Nb3In8As6Pd23Ru6 [P3m1]
functional: ML-r2SCAN
shear modulus: 53 GPa

HfZr2Mn9 [P3m1]
functional: ML-r2SCAN
formation energy from the elements: -0.10 eV per atom

Sb4Te3S3 [Pmc21], (010) surface
functional: ML-RPBE
Ead of H using RPBE: 0.46 eV

MgTeO3 [Pnma], interstitial magnesium diffusion, ion charge: 2, path: the easiest
functional: ML-r²SCAN on a learned potential's paths
E_mig: 0.56 eV

Sr2Sc4Bi8Te2S3 [P-31m]
functional: ML-PBEsol
formation energy from the elements: -0.97 eV per atom

cubic Pt(110) deposited on orthorhombic BaAu2P4(011)
functional: ML-r²SCAN+rVV10 with HSE06 band edges
remark: this method failed a lab check
electron injection barrier: 0.51 eV

(001) NiPdTaTe3 surface [P2_1/m]
functional: ML-r²SCAN+rVV10
surface energy per unit area: 0.20 J/m^2

tetragonal CuAl2(101) deposited on cubic Li2S(111)
functional: ML-r²SCAN+rVV10 with HSE06 band edges
remark: this method failed a lab check
electron injection barrier: 2.04 eV